Surrogate-model predictions

[surrogate HSE06] hexagonal La2O3, Sn_La-Fe_i complex: fixed-charge binding energy for Sn_La(+1) + Fe_i(+4) → Sn_La–Fe_i(+5) = 0.22 eV
[estimated HSE06] bixbyite In2O3 [Ia-3], Ni substituting for In and the Cl-on-O substitution side by side (remark: shallow levels aren't counted): thermodynamic +1/0 level above the valence band = 0.76 eV
[ML-estimated HSE06] 4H-SiC [P63mc], F_C-Pt_Si complex: charge-neutral pair binding energy = 4.45 eV
[ML-estimated HSE06] monoclinic HfO2, Y on Hf's site next to interstitial O: charge-neutral pair binding energy = 1.08 eV